GdGaO$_3$(100) [Pnma] covered by RbDyO$_2$(10-14) [R-3m]
functional: ML-r²SCAN+rVV10 with HSE06 band edges
remark: 4f levels left out
ΔE$_v$ (RbDyO$_2$ relative to GdGaO$_3$): 1.09 eV

In0.9375Ga0.0625As0.25P0.75/In0.9375Ga0.0625As0.75P0.25 on InP(001)
functional: ML-HSE06 + SOC
remark: this method failed a lab check
ΔE$_c$ (In$_{0.9375}$Ga$_{0.0625}$As$_{0.75}$P$_{0.25}$ relative to In$_{0.9375}$Ga$_{0.0625}$As$_{0.25}$P$_{0.75}$): -0.24 eV